Neural-network predictions for materials that may not exist (not first-principles results):

With ML-r2SCAN+rVV10, we obtain for C4H6AgN3O3S (P-1) an electron effective mass m* of 4.9 m_e. Calculations on Mg49Ge17Bi6Sb2P2 (P-1) with ML-r2SCAN meta-GGA yield an electron effective mass m* of 0.249 m_e. With ML-r2SCAN+rVV10, we obtain for Ta10H13O11Pr (P-1) an electron effective mass m* of 2.59 m_e. Calculations on PbZn2Te4 (I422) with ML-r2SCAN+rVV10 yield an electron effective mass m* of 0.261 m_e.